A fitted model's guesses (not simulated directly)

We ran ML-r2SCAN on SrNbF<sub>6</sub> (C2) and found that its electronic permittivity is 2.14. When cubic Ni<sub>3</sub>B<sub>7</sub>O<sub>13</sub>Br is calculated with ML-r2SCAN+U (remark: without LO-TO splitting), the top optical phonon is 1255 cm-1. We ran ML-HSE06+SOC on Al0.625Ga0.375As0.4375P0.5625/In0.25Ga0.75As0.75P0.25 on GaAs(001) (remark: this method failed a lab check) and found that its hole barrier from the first layer into the second is -0.49 eV. When ordered Sr<sub>0.25</sub>Ca<sub>0.25</sub>Ba<sub>0.5</sub> (P4mm) is calculated with ML-r2SCAN, the plasma frequency is 1.73 eV. We ran ML-r2SCAN on Li<sub>4</sub>Zn<sub>3</sub>CdP<sub>3</sub>N (Amm2) and found that its electronic permittivity by r2SCAN is 8.7. We ran ML-r2SCAN on In<sub>3</sub>SbAsP (Cm) and found that its hole mass is 0.34 m_e. When the Sc<sub>3</sub>Ag<sub>3</sub>Sb<sub>4</sub> (100) surface (I-43d) (from the bulk band edges) is calculated with ML-r2SCAN+rVV10, the ionization energy is 4.57 eV. We ran ML-r2SCAN on CaCoN<sub>2</sub> (I-42d) and found that its bulk modulus is 114 GPa.